Machine-learning estimates, not calculations

{"compound": "HfO2", "space_group": "Pca21, no. 29", "system": "W_Hf-P_Hf", "method": "ML-DFT-HSE06", "remark": "shallow levels aren't counted", "charge-state transition level (3−/4−) referenced to the VBM [eV]": 5.21}
{"compound": "wurtzite GaN", "space_group": "P63mc, no. 186", "system": "Si_N-B_Ga", "method": "ML-DFT-HSE06", "remark": "shallow levels aren't counted", "charge-state transition level (3+/+) referenced to the VBM [eV]": 0.79}
{"compound": "alpha-Al2O3", "space_group": "R-3c", "system": "Ga on Al's site next to interstitial N", "method": "ML-predicted DFT-HSE06", "remark": "shallow levels aren't counted", "charge-state transition level (−/3−) referenced to the VBM [eV]": 7.72}
{"compound": "ZrHfO4", "space_group": "Pc, no. 7", "system": "La_Zr-B_Zr, long-range-ordered alloy", "method": "ML-DFT-HSE06", "remark": "shallow levels aren't counted", "charge-state transition level (2−/4−) referenced to the VBM [eV]": 5.54}